# Values estimated by a neural network (not first-principles results)

compound & symmetry & case & theory & result \\
\hline
PtCu2In4La2 & Cm & - & ML-r2SCAN & imaginary part of the interband dielectric function at 2 eV 20 \\
Mo2InRbS8 & P-3m1 & - & ML-r2SCAN shifted to the HSE06 gap & n⊥c (λ = 589 nm) 2.9 \\
MnCu3S4 & P-43m & - & ML-r2SCAN & vibrational free energy F_vib at T = 600 K -128 meV/atom \\
Ca6Zr7MoB14O42 & P1 & - & ML-r2SCAN & min(E_non-FM) − EFM 1 meV per magnetic atom \\
AuGe8 & I4/mmm & - & ML-r2SCAN & magnetization M 0.00 μB/atom \\
FeMgON & Pca21 & T/K = 300 & ML-r2SCAN & heat-capacity-weighted mean anharmonic linewidth relative to frequency (%) 0.8 \\
MgGaScO3F2 & P63/m & - & ML-r2SCAN + spin-orbit coupling & conduction-band spin splitting Δc 0 meV \\
Cr2Zn45Zr4Mg6 & R-3m & - & ML-r2SCAN & lowest principal unscreened plasma frequency 2.9 eV \\
C2H6Ge4NaO4P & C2/c & - & ML-r2SCAN+rVV10 shifted to the HSE06 gap & estimated absorption onset energy minus bandgap 0.18 eV \\
Sb4MnPd & P4/mmm & - & ML-r2SCAN & R at the reflectance dip 60 % \\
La8Ru2Rh3 & C2/m & - & ML-r2SCAN & estimated electronic band gap Eg with SOC included 0.0 eV \\
TbH2Cl & R-3m & - & ML-r2SCAN+rVV10 & largest gap in the phonon spectrum 307 cm^-1 \\
Ru6Zn2SrBa9O27 & P-1 & T/K = 300 & ML-r2SCAN & heat-capacity-weighted mean anharmonic linewidth relative to frequency (%) 2.8 \\
NbCsO3 & P21/c & - & ML-r2SCAN & estimated hydrostatic deformation potential of the gap (dE_g/dlnV) -1.2 eV \\
HgLa4Te5 & I4/m & - & ML-r2SCAN+rVV10 & R at the reflectance dip 19 % \\
YRuIn & Pnma & - & ML-r2SCAN & ρλ 19 ×10⁻¹⁶ Ω m² \\